- Sb5At2I3O10 (Pnma): ML-r2SCAN+rVV10 lattice vibrational free energy at 100 K 43.4 meV/atom